A neutral vacant Ru site in LiVRuSi (F-43m, No. 216) (in the ruthenium-rich limit) was studied in ML-r2SCAN, where its formation enthalpy equals 3.28 eV. GdGa (Pbcm) was studied in ML-r2SCAN, where its plasma frequency equals 2.06 eV. LiC5H3O4P2·H2O (P1) was studied in ML-r2SCAN+rVV10, where its bulk modulus B equals 22.0 GPa. Within ML-r2SCAN, Nb7V7HC7N7 (P-6, No. 174) is found to have a ΔHf of -0.92 eV/atom. Within ML-HSE06, a BaSrInNbO6(110) slab (F-43m, No. 216) (from the bulk band edges) is found to have an ionization energy of 7.17 eV. Cs2Cl5 (P21/m, No. 11) was studied in ML-r2SCAN+rVV10 and PBEsol, where its low-frequency dielectric constant equals 7.4. Within ML-HSE06 + spin-orbit coupling, In0.6875Ga0.3125As0.8125P0.1875/Al0.1875Ga0.8125P0.5Sb0.5, coherently strained to (110)-oriented Ge0.9375Sn0.0625 (remark: this method failed a lab check) is found to have a VBO (In0.6875Ga0.3125As0.8125P0.1875 − Al0.1875Ga0.8125P0.5Sb0.5) of -0.09 eV. Within ML-RPBE, a Cu5AlSi(40-1) slab (C2/m, No. 12) is found to have a nitrogen adsorption energy calculated with the RPBE functional of 0.35 eV. C13H14O2 (P21, No. 4) was studied in ML-r2SCAN+rVV10, where its electron effective mass equals 6.6 m_e. Within ML-r2SCAN, Mg3Bi2 (I-42d, No. 122) is found to have a bulk modulus B of 35.1 GPa. Within ML-r2SCAN, TiGaSb (P4/nmm) is found to have a plasma frequency of 4.11 eV. Within ML-DD-RSH-CAM, Mg on the Fe site in MgFe2O4 (Pnma, No. 62) (remark: further charges may be stable) is found to have a (0/-1) CTL above the VBM of 1.09 eV. LiCdCl3 (P21/m) was studied in ML-r2SCAN, where its high-frequency dielectric constant ε∞ (r2SCAN) equals 2.97. Mg3Ni4Ge5 (P63/mmc, No. 194) was studied in ML-r2SCAN, where its ΔHf equals -0.27 eV/atom. Within an ML model of a dielectric-dependent hybrid + spin-orbit coupling, PbTiO3/NaNbO3, coherently strained to (001)-oriented PrScO3 (remark: this method failed a lab check) is found to have a CBO (NaNbO3 − PbTiO3) of -0.20 eV. The (010) surface of Mg5Al6VSn3O21 (C2/c) was studied in ML-r2SCAN, where its ionization energy equals 3.49 eV.